Estimated by a model fitted to DFT

baddeleyite-type HfO2, substitutional carbon on the hafnium site paired with substitutional iron on the hafnium site (C(Hf)–Fe(Hf))
functional: ML-HSE06 hybrid DFT
binding energy (positive if they attract) (C_Hf(+3) + Fe_Hf(+1) → C_Hf–Fe_Hf(+4)): -0.05 eV

GaN, boron diffusing interstitially, charge state -1
functional: ML-r2SCAN meta-GGA
migration barrier: 1.8 eV

3C-SiC, carbon-on-silicon antisite paired with a potassium interstitial defect (C(Si)–K(i))
functional: ML-estimated HSE06 hybrid DFT
binding energy (positive if they attract) (Fermi level at the valence band's top): 0.41 eV

alpha-quartz SiO2 (space group P3_221), substitutional calcium on the silicon site paired with substitutional scandium on the silicon site (Ca(Si)–Sc(Si))
functional: ML-HSE06 hybrid DFT
remark: shallow levels aren't counted
transition level above valence band (0/-1): 2.2 eV

alpha-Al2O3 (space group R-3c), vacancy of O next to interstitial Fe
functional: estimated HSE06 hybrid DFT
binding energy (positive if they attract) (v_O(-2) + Fe_i(0) → v_O–Fe_i(-2)): 2.39 eV